Values estimated by a neural network for materials that may not exist (not calculations):

We ran ML-r2SCAN meta-GGA on N6TaW5 in C2/m and found that its elastic constant (C66) is 205.0 GPa.

We ran ML-r2SCAN meta-GGA on Ga2Mg5Sr in Immm and found that its elastic constant (C66) is 40.0 GPa.

When As33Cs3Ga21Si2Sr12Y3 in P2_1/c is calculated with ML-r²SCAN+rVV10, the elastic constant (C66) is 31.2 GPa.

When VIn2PSe2S6 in P-1 is calculated with ML-r2SCAN meta-GGA, the elastic constant (C66) is 12.3 GPa.